Machine-learning estimates, not calculations

LiBr(100) on cubic GaN(110)
functional: estimated r²SCAN+rVV10
work per unit area to separate the interface into two free surfaces: 0.49 J/m^2

Fe4N(111) on TlSbTe2(0001)
functional: estimated r²SCAN+rVV10
remark: this method failed a lab check: work of separation
work per unit area to separate the interface into two free surfaces: 0.7 J/m^2

I4/mcm Fe2B(101) on Pbam Ru5Si3(010)
functional: estimated r²SCAN+rVV10
work per unit area to separate the interface into two free surfaces: 4.51 J/m^2

Ni2Ge(101) on YCu5(0001)
functional: estimated r²SCAN+rVV10
work per unit area to separate the interface into two free surfaces: 3.16 J/m^2